Machine-learning estimates, not calculations

Compound & Functional & Ideal work of separation (W$_{sep}$) [J/m²] \\
\hline
rhombohedral RbSmSe$_{2}$(10$\bar{1}$4) deposited on tetragonal InGaSb$_{2}$(001) [zincblende (100)] & ML-predicted r2SCAN+rVV10 & 0.63 \\
γ′-Cu$_{3}$Al(001) deposited on hexagonal Sm(0001) & ML-predicted r2SCAN+rVV10 & 2.78 \\
hexagonal Hf(0001) deposited on tetragonal Nb$_{3}$Si$_{2}$(110) & ML-predicted r2SCAN+rVV10 & 4.23 \\
Fm-3m Co2FeAl(110) on P4/mmm MnAl(001) & ML-predicted r2SCAN+rVV10 & 4.12 \\
tetragonal V$_{3}$B$_{2}$(100) deposited on hexagonal Mg(10$\bar{1}$0) & ML-predicted r2SCAN+rVV10 & 2.57 \\
rhombohedral MoB$_{2}$(01$\bar{1}$2) deposited on cubic Ir(100) & ML-predicted r2SCAN+rVV10 & 5.03 \\
monoclinic Pd$_{7}$Se$_{2}$(001) deposited on orthorhombic Ir$_{3}$Si$_{4}$(100) & ML-predicted r2SCAN+rVV10 & 3.72 \\
fcc Au(111) deposited on ZrSi2-type HfGe$_{2}$(010) & ML-predicted r2SCAN+rVV10 & 2.63 \\